Surrogate-model predictions

estimated HSE06 run on β-Si3N4, aluminum on the silicon site paired with an Al_Si substitution finished: binding energy (positive if they attract) (Al_Si(0) + Al_Si(0) + h⁺ → Al_Si–Al_Si(+1)) = 0.33 eV
ML-estimated HSE06 run on θ-Al2O3, Ni_i interstitial beside Ge on the Al site finished: binding energy for E_F pinned at mid-gap = -0.03 eV
ML-predicted HSE06 run on zinc-blende Si₀.₅Ge₀.₅, B on the Ge site paired with vanadium on the Si site, modeled as an ordered alloy finished: binding energy Eb (positive if bound) for (B_Ge–vanadium_Si)[0] formed from B_Ge[−] + vanadium_Si[+] = 0.34 eV
ML-estimated HSE06 run on bulk hexagonal BN, B on N's site next to interstitial F finished: pair binding energy for a Fermi level at the valence band's top = 2.81 eV
surrogate HSE06 run on α-quartz SiO2 (P3221), N on O's site next to P on O's site finished: energy lowering upon pairing, N_O(+1) + P_O(+1) → N_O–P_O(+2) = 2.79 eV
surrogate HSE06 run on 2H-WSe2 (P63/mmc), Cu interstitial paired with a K atom at an interstitial site finished: binding energy (Fermi level at mid-gap) = -0.29 eV
estimated HSE06 run on litharge-type SnO, complex of an extra K atom between lattice sites and one Fe atom in place of a host Sn atom at nearest-neighbour separation finished: reaction energy gain for Fe_Sn(0) + K_i(+1) → Fe_Sn–K_i(+1) = 0.19 eV
estimated HSE06 run on Si2N2O (Cmc21), interstitial Cl next to interstitial Cl finished: association energy for Cl_i(0) + Cl_i(+1) → Cl_i–Cl_i(+1) = 1.37 eV
ML-HSE06 run on monoclinic Ga2O3, complex of In at a site normally held by Ga and interstitial Mn at nearest-neighbour separation finished: binding energy with pair and constituents neutral = 0.06 eV
estimated HSE06 run on HfZrO4 (Pc), As at a site normally held by Zr as a nearest neighbour of the Cd_Zr substitutional defect, an ordered alloy finished: binding energy (Fermi level at mid-gap) = 0.66 eV
ML-HSE06 run on diamond-cubic Ge (Fd-3m), extra Cl atom between lattice sites with the C-on-Ge substitution as its nearest neighbour finished: binding energy of the pair in charge state +1 = 0.5 eV
surrogate HSE06 run on anatase TiO2, Sn at a site normally held by Ti in the first coordination shell of C occupying one O site finished: binding energy (positive if they attract) (Fermi level at mid-gap) = 0.11 eV
ML-HSE06 run on monoclinic HfO2 (P21/c), nearest-neighbor pair of Sn in place of one Hf atom and Na on the Hf site finished: binding energy (positive if they attract) (Na_Hf(+1) + Sn_Hf(0) → Na_Hf–Sn_Hf(+1)) = 0.17 eV
surrogate HSE06 run on silicon, single K atom replacing Si immediately neighbouring the H_i defect finished: binding energy (positive if they attract) (Fermi level at the valence band's top) = 0.93 eV
ML-predicted HSE06 run on alpha-GaN, nearest-neighbor pair of interstitial Cr and a Cd atom occupying a Ga site finished: binding energy (positive if they attract) (Cd_Ga(-1) + Cr_i(+2) → Cd_Ga–Cr_i(+1)) = 1.49 eV
estimated HSE06 run on zinc-blende ZnSe, complex of substitutional Ga on the Zn sublattice and an extra, interstitial Na atom finished: binding energy (positive if they attract) (Fermi level at the valence band's top) = -0.33 eV
ML-estimated HSE06 run on zircon, ZrSiO4, substitutional As on the O site and an extra Zr atom between lattice sites side by side finished: binding energy (Fermi level at mid-gap) = 3.11 eV
ML-estimated HSE06 run on rhombohedral LaAlO3 (R-3c), C occupying one Al site with interstitial H as its nearest neighbour finished: complex binding energy for total charge -2 = 2.13 eV
ML-predicted HSE06 run on cubic In2O3, complex of a single Nb atom replacing In and N on the O sublattice at nearest-neighbour separation finished: binding energy of the complex formed via N_O(+3) + Nb_In(+2) → N_O–Nb_In(+5) = -1.61 eV
ML-hybrid DFT (HSE06) run on 4H-carborundum (P6₃mc), defect pair of a vanadium-for-C substitution and a Ni-for-Si substitution finished: E_bind (neutral defects, > 0 is attractive) = 2.63 eV
estimated HSE06 run on monoclinic ZrO2, single Co interstitial and Ti substituting for Zr on neighbouring sites finished: binding energy for E_F pinned at mid-gap = 0.34 eV
ML-HSE06 run on ZB InP, Ti at an In site paired with a F_i interstitial finished: binding energy evaluated at the conduction band's bottom = 0.28 eV
ML-predicted HSE06 run on HfSiO4 (I41/amd), In at a site normally held by Hf as a nearest neighbour of Na occupying one Hf site finished: complex binding energy, In_Hf(-1) + Na_Hf(-1) → In_Hf–Na_Hf(-2) = -0.09 eV
estimated HSE06 run on 2H-WS2 (P63/mmc), complex of a Zn_W substitution and an extra, interstitial Na atom finished: neutral binding energy = 1.94 eV
ML-estimated HSE06 run on diamond (C), first-neighbour pair formed by B occupying one C site and an extra H atom between lattice sites finished: energy lowering upon pairing, B_C(-1) + H_i(0) → B_C–H_i(-1) = -0.21 eV
surrogate HSE06 run on fluorite CeO2, complex of the Zr-on-Ce substitution and one Fe atom in place of a host Ce atom at nearest-neighbour separation finished: binding energy associated with Fe_Ce(0) + Zr_Ce(0) → Fe_Ce–Zr_Ce(0) = 0.26 eV
ML-HSE06 run on ZnO, vanadium at an interstitial site paired with silicon on the zinc site finished: binding energy (positive if they attract) (Si_Zn(+2) + vanadium_i(+1) → Si_Zn–vanadium_i(+3)) = -1.02 eV
ML-predicted HSE06 run on InGaZnO4 (P2/m), single Be atom replacing Ga and a single La atom replacing Ga on neighbouring sites, an ordered alloy finished: complex binding energy for total charge 0 = 0.68 eV
surrogate HSE06 run on bixbyite Sc2O3, Al_Sc-Cl_O pair finished: complex binding energy, Al_Sc(0) + Cl_O(-1) → Al_Sc–Cl_O(-1) = 1.08 eV
ML-estimated HSE06 run on wurtzite AlN, 1NN complex of a single Li atom replacing Al with interstitial C finished: binding energy of the pair in charge state +3 = 4.17 eV
ML-predicted HSE06 run on hexagonal La2O3 (P-3m1), B_La-Hf_La pair finished: binding energy with pair and constituents neutral = 0.59 eV
estimated HSE06 run on cubic Y2O3, extra Be atom between lattice sites next to one F atom in place of a host O atom finished: binding energy (positive if they attract) (F_O(+1) + Be_i(0) → F_O–Be_i(+1)) = 0.27 eV